# Approximate values from a learned model for materials that may not exist

ML-HSE06 + spin-orbit coupling run on junction between GaSb₀.₃₇₅As₀.₆₂₅ and GaSb₀.₁₈₇₅As₀.₈₁₂₅, strained to GaAs (001) (remark: this method failed a lab check) finished: VBM of GaAs₀.₆₂₅Sb₀.₃₇₅ relative to GaAs₀.₈₁₂₅Sb₀.₁₈₇₅ = 0.25 eV
ML-r2SCAN meta-GGA run on melt-quenched amorphous HfYSiOxNy (Hf:Y:Si = 73:15:12, O:N = 94:6) (remark: a learned potential made the glass) finished: zero-frequency dielectric constant = 17.5
ML-r2SCAN meta-GGA run on LaMgRu2Ge2 (space group P4mm) finished: free-carrier plasma frequency = 2.92 eV
ML-r2SCAN meta-GGA run on In₃Pt₂IrY₃ (space group #189) finished: intrinsic resistivity at 300 K = 44.8 μΩ·cm